{"formula": "Rh2ZnSn", "sg": "P4/mmm", "xc": "ML-r2SCAN", "g(EF) [per eV per atom]": 0.31}